Task: estimate the ML-r2SCAN meta-GGA result for the (101̄1) facet of Ti₂SnC (titanium tin carbide) in P6₃/mmc.
Answer: surface energy 1.79 J/m2

Q: What does ML-r2SCAN meta-GGA give for the (112̄3) facet of LiZnI₃ in R3̄?
A: The surface energy is 0.09 J/m2.

Task: estimate the ML-r2SCAN meta-GGA result for the (101̄7) facet of Co₂NbB₆ in R3̄m.
Answer: surface energy 2.20 J/m2

Q: What does ML-r2SCAN meta-GGA give for the (32̄1̄2) facet of Ca₂Zr₇O₁₆ in R3̄?
A: The surface energy is 1.09 J/m2.